# Neural-network predictions (not simulated directly)

Ag [R-3m], dilute Se solute by ML-r2SCAN+rVV10 → impurity solution energy relative to its pure element 0.13 eV
tetragonal CaCuSe2 [P4/nmm, No. 129] by ML-r2SCAN+rVV10 → bare plasma frequency ωpl 3.85 eV
B0.62Si0.34Na0.04Ox glass by ML-DFT (r2SCAN) (remark: a learned potential made the glass) → static dielectric constant 3.79
Zn0.75Mg0.25O/ZnO heterojunction (substrate: In0.25Ga0.75N(0001)) by ML-HSE06 + spin-orbit coupling (remark: this method failed a lab check) → valence-band edge of Mg0.25Zn0.75O above that of ZnO -0.20 eV
Si–Te–S glass (41 at.% Si, 40 at.% Te and 19 at.% S) by ML-r2SCAN+rVV10 (remark: a learned potential made the glass) → material density 3.56 g cm⁻³
CoIn6O12 [P2/m] by ML-DFT (r2SCAN) → electronic contribution to the dielectric constant 7.44
cubic HgF2 (110) with a hexagonal InGaO3 (11-20) overlayer by ML-r2SCAN+rVV10 with HSE06 band edges → valence-band edge of InGaO3 above that of HgF2 0.81 eV
rhombohedral MgCN2 [R-3m, No. 166], N-site O by ML-r2SCAN with HSE06 band edges (remark: further charges may be stable) → (0/+) level relative to the valence band maximum 3.02 eV